A fitted model's guesses for possibly hypothetical materials:

CaNiAsBrO₄ in #1, 300 K; ML-r2SCAN meta-GGA; κL (isotopically pure) 1.61 W/(m K)
silver indium sulfide (Ag₂InS₃) in #9; ML-r2SCAN meta-GGA; bulk modulus K 60 GPa
CoFe3As2(PO4)6 in R3; ML-r2SCAN+U; formation energy from the elements -2.04 eV per atom
YMgPt intermetallic in #189; ML-r2SCAN meta-GGA; formation energy from the elements -1.00 eV per atom
As4Se4 in P21/c, (20-1) surface; ML-r2SCAN+rVV10; ionization potential (IP) 5.42 eV
amorphous Hf₀.₆₆Ta₀.₂₅Ba₀.₀₉O₂.₀₃₅; ML-r2SCAN with HSE06's shift (remark: a learned potential made the glass; this method failed a lab check); predicted Tauc band gap 5.06 eV
In₈C₃O₂(221) surface in #12; ML-DFT-LDA; surface energy σ 0.68 J m-2
Na₉SrSc₇AgBi₃Se₂₁ in #2; ML-r2SCAN+rVV10, without spin-orbit coupling, over all directions; effective mass of electrons 1.11 m_e
KCdMg₂(BiO₃)₂H(11-20) surface in #163, from the bulk band edges; ML-HSE06 hybrid DFT; ionization potential (IP) 5.93 eV
amorphous Cu54Ba38P8; ML-r2SCAN meta-GGA (remark: a learned potential made the glass); dens. 5.44 g/cm^3
indium aluminum selenide (InAlSe₃) in #9, Pd atom occupying an Al lattice site; an ML model of the study of a defect (r2SCAN, against HSE06's band edges) (remark: further charges may be stable); defect formation enthalpy at mid-gap EF under the growth conditions most favourable to the defect 1.46 eV
Ba₃Bi₂ intermetallic in #96, (001) surface plane, from the bulk band edges; ML-r2SCAN meta-GGA; ionization potential (IP) 2.82 eV
TaCaO5 in P21/c, Ta and Ca on each other's sites, charge: 0; ML-r2SCAN meta-GGA; formation energy of a close antisite pair 3.00 eV
TiSiSe₄(110) surface in #141, from the bulk band edges; ML-HSE06 hybrid DFT; ionization potential (IP) 6.15 eV
AuIn₂(111)/1L-GeS junction; ML-r2SCAN+rVV10 with HSE06 band edges (remark: this method failed a lab check); electron injection barrier 0.87 eV
copper tin silicide (Cu₆SnSi) in #25, (001) surface plane; ML-r2SCAN meta-GGA; surface energy σ 1.03 J m-2